Wherever a method is named below, the value is a machine-learned estimate of what it would give, not a calculation or measurement. Some random noise has been added.

The ML-r2SCAN meta-GGA result for the segregation energy (minimum dopant energy over interface sites minus its energy within the semiconductor) of Pt2Ge on Ge(100) with a substitutional Se atom at the interface (remark: an idealized interface) is -1.65 eV.
For one Au atom in an interstitial position where NiGa meets Ge(100) (remark: an idealized interface), the dopant segregation energy at the ML-r2SCAN meta-GGA level of theory is -1.98 eV.
The segregation energy per atom (most stable interface position minus a position inside the semiconductor) obtained with ML-r2SCAN meta-GGA for the Ga-on-Ge substitution at the plane of contact between TiO2 and Ge(100) (remark: an idealized interface; a learned potential made the glass) is -0.2 eV.
The ML-r2SCAN meta-GGA data give the interfacial dopant segregation energy for Co at an interstitial site at the buried interface of Pt3Ga-covered Si(100) (remark: an idealized interface) as -1.65 eV.
In the ML-r2SCAN meta-GGA description of substitutional C on the Ge site located at the Ge(100)/Ca boundary (remark: an idealized interface), the interfacial segregation energy (energy at the preferred interface site, taking the semiconductor interior as zero) is -1.20 eV.
The ML-r2SCAN meta-GGA functional places the dopant segregation energy (best interface site relative to the semiconductor interior, negative if the interface is preferred) for the Zn-on-Si substitution placed at the TiAl2 (relaxed from COD 1528043)-on-Si(100) interface (remark: an idealized interface) at -1.80 eV.
Next is the Sc interstitial in the interfacial region of Ti2In5/Si(111) (remark: an idealized interface), where ML-r2SCAN meta-GGA puts the bulk-to-interface segregation energy at about -1.7 eV.
For CuS2 (relaxed from COD 9000742) on Si(100) with an extra vanadium atom between lattice sites at the interface (remark: an idealized interface), the solute segregation energy (energy with the dopant at its preferred interface site less that with it in the semiconductor) at the ML-r2SCAN meta-GGA level of theory is -2.53 eV.
ML-r2SCAN meta-GGA segregation energy (negative when the best interface site is more stable than a site inside the semiconductor) for an interstitial S atom at the boundary between Si(110) and a film of EuSi2 (ThSi2 type) (remark: an idealized interface): -4.01 eV.
For an interface between Cu3Se2 (relaxed from COD 9009856) and Si(100) containing substitutional Be on the Si site (remark: an idealized interface), we find the ML-r2SCAN meta-GGA dopant segregation energy (positive if the dopant prefers the semiconductor interior to every interface site) to be about -1.3 eV.
